| Compound | Space group | Case | Method | Remark | Result |
|---|---|---|---|---|---|
| In0.3125Ga0.6875As0.75Sb0.25/Hg0.3125Zn0.6875S0.5Se0.125Te0.375 on InP(110) | - | - | ML-HSE06+SOC | this method failed a lab check | hole barrier from the first layer into the second layer 0.6 eV |
| junction between Al$_{0.4375}$Ga$_{0.5625}$As and ZnSe, coherently strained to (001)-oriented GaP | - | - | ML-HSE06+SOC | this method failed a lab check | hole barrier from the first layer into the second layer 0.8 eV |
| TiO2 | Pca21 | Ti vacancy | ML-r2SCAN with HSE06 band edges | further charges may be stable | transition level ε(0/+) measured from the VBM 1.1 eV |
| orthorhombic AuFr$_{2}$RhS$_{4}$ | Pbam | - | ML-r2SCAN meta-GGA | - | heat of formation -0.8 eV per atom |
| orthorhombic AgBaTbTe$_{3}$ | Cmcm | migration of the Ag vacancy, ion charge: 1, path: the easiest | ML-HSE06 on a learned potential's paths | - | diffusion barrier 1.4 eV |
| hexagonal Bi$_{2}$CaRh$_{3}$ | P6$_{3}$/mmc | - | ML-r2SCAN meta-GGA | - | compression modulus 102 GPa |
| GeSb$_{2}$Te$_{4}$(0001) on a GaF$_{3}$(0001) substrate | - | - | ML-r2SCAN+rVV10 with HSE06 band edges | - | hole barrier from the film into the substrate 6.7 eV |
| hexagonal P$_{3}$ScZn$_{3}$ | P6$_{3}$/mmc | - | ML-r2SCAN meta-GGA | - | effective mass (holes) 0.4 m_e |